Within ML-r2SCAN meta-GGA, Ag4Zn15Al (P4/mmm) is found to have an imaginary part of the interband dielectric function at 3 eV of 7.14. cubic NSr3Tl (Pm-3m) was studied in ML-r2SCAN meta-GGA, where its imaginary part of the interband dielectric function at 3 eV equals 6.06. Within ML-r2SCAN meta-GGA, La6Mg4Al10Au13 (P63/mmc) is found to have an imaginary part of the interband dielectric function at 3 eV of 10.7. orthorhombic Ba3Ga6LaRh8Sc2 (Cmcm) was studied in ML-r2SCAN meta-GGA, where its imaginary part of the interband dielectric function at 3 eV equals 12.2. Within ML-r2SCAN meta-GGA, hexagonal Mn3Nb2Rh2 (P-62m) is found to have an imaginary part of the interband dielectric function at 3 eV of 20.8. orthorhombic AlCo2 (Cmcm) was studied in ML-r2SCAN meta-GGA, where its imaginary part of the interband dielectric function at 3 eV equals 12.3. tetragonal Ce8CoIr2Te6 (I4/mmm) was studied in ML-r2SCAN meta-GGA, where its imaginary part of the interband dielectric function at 3 eV equals 9.9. Within ML-r2SCAN meta-GGA, orthorhombic Ag5Rh12Zn15 (Pmmm) is found to have an imaginary part of the interband dielectric function at 3 eV of 10.1. Within ML-r2SCAN meta-GGA, BaCaAuGe3 (Fmmm) is found to have an imaginary part of the interband dielectric function at 3 eV of 13.4. BaSrSn2P (Imm2) was studied in ML-r²SCAN+rVV10, where its imaginary part of the interband dielectric function at 3 eV equals 11.1. Within ML-r2SCAN meta-GGA, hexagonal HfTiZn2 (P6_3/mmc) is found to have an imaginary part of the interband dielectric function at 3 eV of 13.6. Within ML-r2SCAN meta-GGA, Zr3Ag3Zn8 (Immm) is found to have an imaginary part of the interband dielectric function at 3 eV of 10.7.